Surrogate-model predictions:

Within ML-r2SCAN+rVV10 shifted to the HSE06 gap, C18H24CuN12Rh10Sc2 (space group P-1, triclinic) is found to have a birefringence at 589 nm of 0.35.